orthorhombic ZnNbSn (Cmce, No. 64) / ML-r2SCAN meta-GGA / bulk modulus B 116 GPa